formula & functional & remark & hole barrier [eV] \\
\hline
P63/mmc Ti3SiC2(0001) on C2/c ZrMo2O8(001) & ML-r2SCAN+rVV10 with HSE06 band edges & this method failed a lab check & 3.95 \\
film of B2 PrHg(100) on cubic titanium cobalt antimonide (110) & ML-r2SCAN+rVV10 with HSE06 band edges & this method failed a lab check; 4f levels left out & 0.85 \\